Machine-learning estimates for materials that may not exist (not simulated directly)

1. ZrBa2S4 (P21/m), F substituting for S (F(S)): ML-r2SCAN+rVV10 with HSE06 band edges (remark: further charges may be stable) (0/-) level relative to the valence band maximum 3.31 eV
2. TiHf3O8 (P1), Al substituting for Hf (Al(Hf)): ML-hybrid DFT (HSE06) (remark: further charges may be stable) (0/-) level relative to the valence band maximum 0.96 eV
3. LaCuOS (lanthanum copper oxysulfide) (P4/nmm), N substituting for S (N(S)): ML-hybrid DFT (HSE06) (remark: further charges may be stable) (0/-) level relative to the valence band maximum 0.92 eV
4. Cu2SiSe3 (Cc), Br substituting for Se (Br(Se)): ML-r2SCAN with HSE06 band edges (remark: further charges may be stable) (0/-) level relative to the valence band maximum 1.11 eV
5. HfSn7O16 (Immm), Al substituting for Hf (Al(Hf)): ML-DD-RSH-CAM (remark: further charges may be stable) (0/-) level relative to the valence band maximum 1.92 eV
6. Ti2NiAg2S6 (P-31m), S-on-Ni antisite defect (S(Ni)): ML-hybrid DFT (HSE06) (remark: further charges may be stable) (0/-) level relative to the valence band maximum 0.79 eV
7. Cd2TeSe (I-42d), Ba substituting for Cd (Ba(Cd)): ML-DD-RSH-CAM (remark: further charges may be stable) (0/-) level relative to the valence band maximum 2.26 eV
8. Cd4SeS3 (Pmn21), P substituting for S (P(S)): ML-r2SCAN+rVV10 with HSE06 band edges (remark: further charges may be stable) (0/-) level relative to the valence band maximum 0.79 eV